According to ML-r2SCAN+rVV10 with HSE06 band edges, Cd(0001) on BeAl2O4(100) (olivine structure) has a ΦBn of 4.58 eV.
At the ML model of a dielectric-dependent hybrid + SOC level, β-InScO3/β-Al1.5In0.25Ga0.25O3 on β-Al0.5Ga1.5O3(−201) (remark: this method failed a lab check) shows a valence-band edge of β-InScO3 above that of β-Al1.5In0.25Ga0.25O3 of 0.78 eV.
According to an ML model of a dielectric-dependent hybrid + SOC, β-Al1.25In0.5Ga0.25O3/β-In0.25Ga1.75O3 on a (010) β-Al1.25In0.5Ga0.25O3 substrate (remark: this method failed a lab check) has a valence-band edge of β-Al1.25In0.5Ga0.25O3 above that of β-In0.25Ga1.75O3 of -0.13 eV.
According to ML-r2SCAN, the (100) surface of TlCuHfTe3 [Pnma] has an ionisation energy of 3.88 eV.
According to ML-r2SCAN, BiScO3 [R-3] has a clamped-ion permittivity ε∞ computed with the r2SCAN functional of 4.73.
According to ML-r2SCAN, Sn and Ba on each other's sites in Ba5Sn6O15 [No. 164] (charge: 0) has a formation energy of a pair of neighbouring anti-site defects of 2.75 eV.
According to ML-r2SCAN, CeAl(10-10) [No. 194] has an electron work function of 2.62 eV.
According to ML-r2SCAN+rVV10 with HSE06 band edges, Pmmn Cu3Al(100) on F-43m ZnTe(110) (remark: this method failed a lab check) has a ΦBn of 1.03 eV.